Estimates for ideal, clean interfaces

{"compound": "TiIr3(110) [Pm-3m] deposited on Ru(10-10) [P63/mmc]", "method": "ML-estimated r2SCAN+rVV10", "ideal work of separation [J m-2]": 5.1}
{"compound": "Co2AlSi2(0001) [P-3m1] deposited on Pd20Te7(11-20) [R-3]", "method": "ML-estimated r2SCAN+rVV10", "ideal work of separation [J m-2]": 2.85}
{"compound": "YSb(100) [Fm-3m] deposited on VN(100) [Fm-3m]", "method": "ML-estimated r2SCAN+rVV10", "ideal work of separation [J m-2]": 1.05}
{"compound": "NbGa3(001) [I4/mmm] deposited on Rh(111) [Fm-3m]", "method": "ML-estimated r2SCAN+rVV10", "ideal work of separation [J m-2]": 4.44}
{"compound": "Cu3Sn(001) [Pmmn] deposited on Pt(100) [Fm-3m]", "method": "ML-estimated r2SCAN+rVV10", "ideal work of separation [J m-2]": 3.77}
{"compound": "RuAl(110) bonded to MoO2(100)", "method": "ML-estimated r2SCAN+rVV10", "remark": "this method has passed no lab check, and failed one on pairs that react", "ideal work of separation [J m-2]": 2.18}
{"compound": "BN(110) [F-43m] deposited on LaAlO3(01-12) [R-3c]", "method": "ML-estimated r2SCAN+rVV10", "ideal work of separation [J m-2]": 1.3}
{"compound": "RuSb2(010) [Pnnm] deposited on CuInO2(01-12) [R-3m]", "method": "ML-estimated r2SCAN+rVV10", "ideal work of separation [J m-2]": 1.27}